Estimates, from a fitted model

For each compound: ML-estimated bulk modulus [GPa]; ML-estimated melting point [K]
Na2Ru: 20.7, 751
Ti0.25Si4.75Tl4O12: 42.3, 1074
Nb₂AlO: 200, 1996
B₂Ir: 311, 1765
Ca2TiGe2O8: 98, 1577
V2SnBi2Br7: 21.0, 696
CoY2S4: 75, 1713
Ti3Al2P: 135, 2008